{"formula": "rhombohedral BiV₂CrO₆", "sg": "#146", "xc": "ML-r2SCAN+U and HSE06", "ε(0)": 25}
{"formula": "triclinic RbSmHP₃O₁₀", "sg": "#2", "xc": "ML-r2SCAN", "ε(0)": 7}